Estimates for ideal, clean interfaces

V3Si(100) on TlErS2(0001)
functional: estimated r2SCAN+rVV10
remark: this method failed a lab check: work of separation
work of separation per unit area: 1.17 J/m^2

P63/mmc ZrNi3(0001) on Fm-3m LaN(100)
functional: estimated r2SCAN+rVV10
remark: this method failed a lab check: work of separation
work of separation per unit area: 1.82 J/m^2

Mo(111) on NbGe2(0001)
functional: estimated r2SCAN+rVV10
work of separation per unit area: 3.89 J/m^2

Zr(10-11) on Sn(100)
functional: estimated r2SCAN+rVV10
work of separation per unit area: 3.08 J/m^2

I4/m Nb21S8(100) on Pmn21 AgCd2GaS4(010)
functional: estimated r2SCAN+rVV10
remark: this method failed a lab check: work of separation
work of separation per unit area: 1.94 J/m^2

LaSn3(110) on Na2O(110)
functional: estimated r2SCAN+rVV10
remark: this method failed a lab check: work of separation
work of separation per unit area: 1.24 J/m^2

CuSe2(010) on PbTi3O7(001)
functional: estimated r2SCAN+rVV10
remark: this method failed a lab check: work of separation
work of separation per unit area: 0.31 J/m^2

P6/mmm AlB2(10-12) on F-43m BeSe(110)
functional: estimated r2SCAN+rVV10
remark: this method failed a lab check: work of separation
work of separation per unit area: 0.48 J/m^2

Sr2Ta2O7(010) on BP(110)
functional: estimated r2SCAN+rVV10
work of separation per unit area: 0.39 J/m^2

V(100) on YB12(110)
functional: estimated r2SCAN+rVV10
work of separation per unit area: 6.19 J/m^2

CuAl2(110) on LaGa2(0001)
functional: estimated r2SCAN+rVV10
work of separation per unit area: 2.27 J/m^2

Bi(01-12) on ScVO4(101)
functional: estimated r2SCAN+rVV10
remark: this method failed a lab check: work of separation
work of separation per unit area: 0.34 J/m^2

I41/amd Mo2N(101) on I4/mmm ZrH2(101)
functional: estimated r2SCAN+rVV10
work of separation per unit area: 3.06 J/m^2

P4/mmm NbRu(111) on Fm-3m TaC(100)
functional: estimated r2SCAN+rVV10
work of separation per unit area: 3.41 J/m^2

I4/mmm HfH2(101) on I4/mcm Ta5Si3(101)
functional: estimated r2SCAN+rVV10
work of separation per unit area: 3.02 J/m^2

Fd-3m HfMo2(100) on Pnma Sb2S3(100)
functional: estimated r2SCAN+rVV10
remark: this method failed a lab check: work of separation
work of separation per unit area: 3.68 J/m^2